# Neural-network predictions (not calculations)

Q: What does ML-DFT (r2SCAN) give for SrGaH₅ [Pnma, #62] (temperature: 300)?
A: The isotopically pure average lattice thermal conductivity at 300 K (r2SCAN, BTE) is 1.49 W/m·K.

Q: What does ML-DFT (r2SCAN) give for SrAl₂O₄ [Pbcn, #60] (at T = 300 K)?
A: The κ_lat without phonon-isotope scattering is 5.6 W/m·K.

Task: estimate the ML-DFT (r2SCAN) result for BaTiS₃ [Pnma, #62] (temperature: 300).
Answer: isotopically pure average lattice thermal conductivity at 300 K (r2SCAN, BTE) 1.44 W/m·K

Q: What does ML-r2SCAN+rVV10 give for HfO₃ [P2₁/m, #11] (at T = 300 K)?
A: The κ_lat without phonon-isotope scattering is 14.7 W/m·K.

Q: What does ML-DFT (r2SCAN) give for CrZr₁₅O₇N₁₇ [P1, #1] (at T = 300 K)?
A: The κ_lat without phonon-isotope scattering is 6.6 W/m·K.

Q: What does ML-r2SCAN+U give for BiCoO(PO4) [P21/c] (at 300 K)?
A: The κ_lat without phonon-isotope scattering is 2.38 W/m·K.

Task: estimate the ML-DFT (r2SCAN) result for C14H15N3O4 [P-1] (at 300 K).
Answer: κ_lat without phonon-isotope scattering 1.57 W/m·K

Task: estimate the ML-r2SCAN+rVV10 result for Ir₅S₃F₁₁ [P4₂/mnm, #136] (at T = 300 K).
Answer: κ_lat without phonon-isotope scattering 5.8 W/m·K

Task: estimate the ML-DFT (r2SCAN) result for ZnSiO3 [R-3c] (temperature: 300).
Answer: isotopically pure average lattice thermal conductivity at 300 K (r2SCAN, BTE) 9.3 W/m·K

Task: estimate the ML-DFT (r2SCAN) result for Ca₂Ga₂O₅ [Pbca, #61].
Answer: isotopically pure average lattice thermal conductivity at 300 K (r2SCAN, BTE) 2.61 W/m·K

Q: What does ML-DFT (r2SCAN) give for Ca₆La₄Y₂O₁₅ [P4/nmm, #129]?
A: The isotopically pure average lattice thermal conductivity at 300 K (r2SCAN, BTE) is 2.99 W/m·K.

Q: What does ML-DFT (r2SCAN) give for K₃Pa₇TlAuO₂₁ [P4₂/mnm, #136] (at T = 300 K)?
A: The κ_lat without phonon-isotope scattering is 1.57 W/m·K.

Task: estimate the ML-DFT (r2SCAN) result for CdTeO₃ [Pnma, #62].
Answer: isotopically pure average lattice thermal conductivity at 300 K (r2SCAN, BTE) 1.98 W/m·K

Q: What does ML-DFT (r2SCAN) give for Ca₆Ac₂Al₃Cu₃O₁₅ [P1̄, #2] (temperature: 300)?
A: The isotopically pure average lattice thermal conductivity at 300 K (r2SCAN, BTE) is 1.95 W/m·K.

Q: What does ML-r2SCAN+rVV10 give for ordered Ba₀.₂₅Ca₀.₇₅S [Cmmm, #65] (at T = 300 K)?
A: The κ_lat without phonon-isotope scattering is 6.1 W/m·K.

Task: estimate the ML-DFT (r2SCAN) result for TlPb₂BiO₄ [Pmn2₁, #31] (at T = 300 K).
Answer: κ_lat without phonon-isotope scattering 1.20 W/m·K

Q: What does ML-r2SCAN+rVV10 give for Rb2CuTaTe4 [P321] (at 300 K)?
A: The κ_lat without phonon-isotope scattering is 0.44 W/m·K.

Task: estimate the ML-r2SCAN+U result for SnMnO₂(OH) [Cmc2₁, #36] (at T = 300 K).
Answer: κ_lat without phonon-isotope scattering 8.9 W/m·K

Task: estimate the ML-DFT (r2SCAN) result for PrTaO₄ [I4₁/amd, #141] (at T = 300 K).
Answer: κ_lat without phonon-isotope scattering 8.2 W/m·K

Q: What does ML-r2SCAN+rVV10 give for Cs₂PdBi₂ [Cmcm, #63]?
A: The isotopically pure average lattice thermal conductivity at 300 K (r2SCAN, BTE) is 0.33 W/m·K.

Q: What does ML-r2SCAN+rVV10 give for KLiZnTe2 [I-4m2] (temperature: 300)?
A: The isotopically pure average lattice thermal conductivity at 300 K (r2SCAN, BTE) is 1.64 W/m·K.

Q: What does ML-r2SCAN+rVV10 give for Ca₂SiS₄ [P1, #1] (at T = 300 K)?
A: The κ_lat without phonon-isotope scattering is 1.02 W/m·K.

Task: estimate the ML-DFT (r2SCAN) result for Al2Cu2Sn2As2Se11 [I-4].
Answer: isotopically pure average lattice thermal conductivity at 300 K (r2SCAN, BTE) 0.95 W/m·K

Task: estimate the ML-DFT (r2SCAN) result for Sm(SeO₃)Br [Pnma, #62] (at T = 300 K).
Answer: κ_lat without phonon-isotope scattering 1.31 W/m·K

Q: What does ML-r2SCAN+rVV10 give for LaBiPdS5 [P21]?
A: The isotopically pure average lattice thermal conductivity at 300 K (r2SCAN, BTE) is 1.64 W/m·K.

Task: estimate the ML-r2SCAN+rVV10 result for CdI₂ [P3̄m1, #164] (at T = 300 K).
Answer: κ_lat without phonon-isotope scattering 1.12 W/m·K

Q: What does ML-r2SCAN+U give for Si₁₀Ni₁₄CO₃₂ [Pna2₁, #33] (at T = 300 K)?
A: The κ_lat without phonon-isotope scattering is 10.1 W/m·K.

Q: What does ML-r2SCAN+rVV10 give for ordered Mg₀.₅Cd₀.₅Se [Pna2₁, #33] (temperature: 300)?
A: The isotopically pure average lattice thermal conductivity at 300 K (r2SCAN, BTE) is 4.5 W/m·K.

Q: What does ML-DFT (r2SCAN) give for AlCuP7PtAu [P-1] (temperature: 300)?
A: The isotopically pure average lattice thermal conductivity at 300 K (r2SCAN, BTE) is 7.1 W/m·K.

Q: What does ML-DFT (r2SCAN) give for NaGdGe₂O₆ [C2/c, #15] (at T = 300 K)?
A: The κ_lat without phonon-isotope scattering is 2.19 W/m·K.

Q: What does ML-r2SCAN+U give for Mg2MnFeIr4O12 [C2/c] (at 300 K)?
A: The κ_lat without phonon-isotope scattering is 11.7 W/m·K.

Task: estimate the ML-DFT (r2SCAN) result for Ca4Sb2O9 [P-3c1].
Answer: isotopically pure average lattice thermal conductivity at 300 K (r2SCAN, BTE) 5.7 W/m·K